- V4Nb2Cr3 (I4/mmm, tetragonal), (107) slab: ML-DFT-r2SCAN WF 4.37 eV
- a-Fe73Zr4P23: ML-DFT-r2SCAN (remark: a learned potential made the glass) density (d) 7.01 g cm⁻³
- Pm-3m FeRh(110) on P42/mnm SnO2(100): ML-r²SCAN+rVV10 (remark: this method failed a lab check) interface separation energy 2.25 J/m²
- Fm-3m RbI(110)/P3_221 SiO2(10-10) stack: ML-r²SCAN+rVV10 (remark: this method failed a lab check) interface separation energy 0.88 J/m²